Estimates for ideal, clean interfaces

ML-predicted r²SCAN+rVV10 gives a film of cubic Cu(100) on hexagonal Nb5N6(10-10) a work of separation per unit area of 3.37 J m⁻².
ML-predicted r²SCAN+rVV10 gives a film of cubic KZnF3(110) on cubic Ge(110) a work of separation per unit area of 0.93 J m⁻².
ML-predicted r²SCAN+rVV10 predicts that a film of orthorhombic Nb3B4(101) on orthorhombic BaH2(011) (remark: this method failed a lab check: work of separation) has a work of separation per unit area of 1.76 J m⁻².
ML-predicted r²SCAN+rVV10 predicts that a Ga(010)/MoO2(100) (tugarinovite type) stack (remark: this method has passed no lab check, and failed one on pairs that react) has an interface separation energy of 1.37 J m⁻².
ML-predicted r²SCAN+rVV10 gives a film of hexagonal MgB2(10-11) on cubic ErMg(111) a work of separation per unit area of 2.48 J m⁻².
ML-predicted r²SCAN+rVV10 gives a film of cubic TbMg(111) on tetragonal MnIr(112) a work of separation per unit area of 3.36 J m⁻².
ML-predicted r²SCAN+rVV10 predicts that I4/mmm Y2BiO2(001) on P63/m Si3N4(10-10) (remark: this method failed a lab check: work of separation) has a work of separation per unit area of 2.72 J m⁻².
ML-predicted r²SCAN+rVV10 predicts that a film of tetragonal YB4(100) on hexagonal CaAgAs(0001) (remark: this method failed a lab check: work of separation) has a work of separation per unit area of 1.85 J m⁻².